Estimates for ideal, clean interfaces

Ti (10-11) [P63/mmc]/Cs2ZrCl6 (110) [Fm-3m] junction / ML-predicted r2SCAN+rVV10 (remark: this method failed a lab check: work of separation) / work of separation 0.94 J/m²
HfB2 (10-11) [P6/mmm]/HfO2 (100) [P42/nmc] junction / ML-predicted r2SCAN+rVV10 (remark: this method failed a lab check: work of separation) / work of separation 1.99 J/m²